# ML estimates

We ran ML-DFT-r2SCAN on La4Ni5Te14 (P21/m) and found that its bulk resistivity at room temperature is 110 μΩ cm.